Surrogate-model predictions

At the ML-estimated r2SCAN+rVV10 level, P63/mmc Ru(0001) on R3m BaTiO3(11-20) (remark: this method failed a lab check: work of separation) shows an ideal work of separation of 1.36 J/m².

According to ML-estimated r2SCAN+rVV10, Al-terminated γ-LiAlO2-structured LiAlO₂(101) covered by Ca(111) (remark: this method failed a lab check: a work of adhesion's change between two substrates) has an ideal work of separation of 2.21 J/m².